{"formula": "CaYFeCrO6", "sg": "No. 7", "xc": "ML-r2SCAN+U and HSE06", "static relative permittivity": 31.3}